# Surrogate-model predictions for known or invented materials (not calculations)

Calculations on GeIrRh2Au2O6 in Cmc21 with ML-r2SCAN+rVV10 yield a bulk modulus of 187 GPa.
With ML-DFT (r2SCAN), we obtain for Pr₄Te₃I in I4/mmm a phonon-limited resistivity at 300 K of 47 μΩ cm.
Calculations on Na₂Sr₃Ta₂O₉ in R32 with ML-hybrid DFT (HSE06) yield an electronic permittivity of 3.22.
With ML-r2SCAN+rVV10, we obtain for a stack of two PdSe monolayers (remark: this method failed a lab check) a work of separation of 0.573 J/m².
With ML-DFT (r2SCAN), we obtain for Li₂SrCr₂O₅ in P2/c a predicted band gap of 2.55 eV.
With ML-DFT (r2SCAN), we obtain for Ba₂Li₃CeSb₄ in R32 a bulk modulus of 35.1 GPa.
With ML-DFT (r2SCAN), we obtain for a (010)-oriented surface of Ru₇IrO₁₆ in Immm an adsorption energy of OH by r2SCAN of 0.06 eV.
With ML-hybrid DFT (HSE06), we obtain for amorphous Sb81Al19 oxynitride with 28% N (remark: a learned potential made the glass) a predicted gap with tail states of 2.72 eV.
With ML-DFT (r2SCAN), we obtain for amorphous SiO₂/HfO₂ with a mixed-oxide dipole layer (75% C, 25% Lu) (remark: a learned potential made the glass; this method failed a lab check; the HfO2 is largely crystalline) a threshold shift of -0.460 V.
Calculations on a (101̄3)-oriented surface of Zr₂BS MAX phase with ML-DFT (r2SCAN) yield a work function of 3.55 eV.
Calculations on the interface of ZnSe₀.₅Te₀.₅ with Hg₀.₄₃₇₅Zn₀.₅₆₂₅S grown on ZnSe(110) with ML-HSE06+SOC (remark: this method failed a lab check) yield a hole barrier from the first layer into the second of 0.96 eV.
Calculations on Pm on Bi's site in Bi2O2(SeO3) in Aem2 (in the growth that favours it most) with ML-r2SCAN+rVV10 with HSE06 band edges (remark: further charges may be stable) yield a formation energy with Fermi level in mid gap of 0.07 eV.